Estimated by a model fitted to DFT

ML-predicted r2SCAN+rVV10 predicts that Pm-3m TmAu(111) on R-3m Al4C3(0001) (remark: this method failed a lab check: work of separation) has a work per unit area to separate the interface into two free surfaces of 1.63 J/m^2.

ML-predicted r2SCAN+rVV10 gives Fm-3m HoTe(100) on Fm-3m ScSb(100) a work per unit area to separate the interface into two free surfaces of 1.32 J/m^2.

ML-predicted r2SCAN+rVV10 gives monoclinic NbSb$_2$(001) on tetragonal TiAl$_3$(101) a work per unit area to separate the interface into two free surfaces of 2.9 J/m^2.

ML-predicted r2SCAN+rVV10 predicts that tetragonal WSi$_2$(101) on hexagonal WB$_2$(0001) has a work per unit area to separate the interface into two free surfaces of 4.79 J/m^2.